ML-r2SCAN+U gives ZnNiMnO(PO₄)₂ (Pnma) (at T = 300 K) an isotopically pure lattice thermal conductivity of 2.97 W/m-K.

ML-r2SCAN+U gives Ca₃Cd₄Cu₅O₁₂ (P1) (at T = 300 K) an isotopically pure lattice thermal conductivity of 3.3 W/m-K.

ML-r²SCAN predicts that PrZnPTe (R-3m) (at T = 300 K) has an isotopically pure lattice thermal conductivity of 3.3 W/m-K.

ML-r²SCAN predicts that RbAl(SeO₄)₂ (R-3) (at T = 300 K) has an isotopically pure lattice thermal conductivity of 2.22 W/m-K.

ML-r2SCAN+rVV10 gives Ca14BiSbSe7Cl22 (P-1) a Tr(κ_L)/3 of the isotopically pure material at 300 K (BTE, r2SCAN functional) of 1.04 W/m-K.

ML-r²SCAN gives MgZn7Te8 (Cm) a Tr(κ_L)/3 of the isotopically pure material at 300 K (BTE, r2SCAN functional) of 12.4 W/m-K.

ML-r²SCAN gives GePt₃O₈ (Pm) (temperature: 300) a Tr(κ_L)/3 of the isotopically pure material at 300 K (BTE, r2SCAN functional) of 53 W/m-K.

ML-r²SCAN predicts that KAuF₄ (potassium tetrafluoroaurate) (I4/mcm) (at T = 300 K) has an isotopically pure lattice thermal conductivity of 1.18 W/m-K.

ML-r²SCAN gives ZrP₂Se₆ (P4₂/m) (at T = 300 K) an isotopically pure lattice thermal conductivity of 1.18 W/m-K.

ML-r2SCAN+rVV10 predicts that ZnTe₂ (P2₁/c) (temperature: 300) has a Tr(κ_L)/3 of the isotopically pure material at 300 K (BTE, r2SCAN functional) of 1.83 W/m-K.

ML-r²SCAN gives KNaGa2O(AsO4)2 (Pnma) (at 300 K) an isotopically pure lattice thermal conductivity of 1.34 W/m-K.

ML-r²SCAN predicts that U2Ru2W3O18 (Cmcm) (at 300 K) has an isotopically pure lattice thermal conductivity of 7.3 W/m-K.

ML-r²SCAN predicts that BeWN₂ (P6₃mc) (temperature: 300) has a Tr(κ_L)/3 of the isotopically pure material at 300 K (BTE, r2SCAN functional) of 44 W/m-K.

ML-r2SCAN+rVV10 gives TlGa₅Te₈ (P2) (temperature: 300) a Tr(κ_L)/3 of the isotopically pure material at 300 K (BTE, r2SCAN functional) of 0.63 W/m-K.

ML-r2SCAN+rVV10 predicts that AgCuZnSnSe4 (I-4) (at 300 K) has an isotopically pure lattice thermal conductivity of 1.95 W/m-K.

ML-r²SCAN gives Tl₂Pb₄Zn₃Ge₄S₁₆ (I-42d) (temperature: 300) a Tr(κ_L)/3 of the isotopically pure material at 300 K (BTE, r2SCAN functional) of 0.34 W/m-K.

ML-r2SCAN+rVV10 gives Cs₃RbPb₂Si₂ (C2) (temperature: 300) a Tr(κ_L)/3 of the isotopically pure material at 300 K (BTE, r2SCAN functional) of 0.240 W/m-K.

ML-r2SCAN+rVV10 predicts that IrSbS₃ (Pnma) (at T = 300 K) has an isotopically pure lattice thermal conductivity of 4.5 W/m-K.

ML-r²SCAN predicts that BaZrGe₂O₇ (C2) (at T = 300 K) has an isotopically pure lattice thermal conductivity of 3.8 W/m-K.

ML-r²SCAN gives Ba2CaNi3F12 (R-3m) (at 300 K) an isotopically pure lattice thermal conductivity of 1.54 W/m-K.

ML-r²SCAN predicts that Hg2Zn2TeO3 (Fmmm) has a Tr(κ_L)/3 of the isotopically pure material at 300 K (BTE, r2SCAN functional) of 1.69 W/m-K.

ML-r²SCAN predicts that MgCaGeO4 (Cmcm) (temperature: 300) has a Tr(κ_L)/3 of the isotopically pure material at 300 K (BTE, r2SCAN functional) of 12.7 W/m-K.

ML-r2SCAN+U predicts that MnCr₂TiO₆ (R3) (at T = 300 K) has an isotopically pure lattice thermal conductivity of 15.3 W/m-K.

ML-r²SCAN predicts that Lu3In2SbPtO11 (P-1) (at 300 K) has an isotopically pure lattice thermal conductivity of 4.6 W/m-K.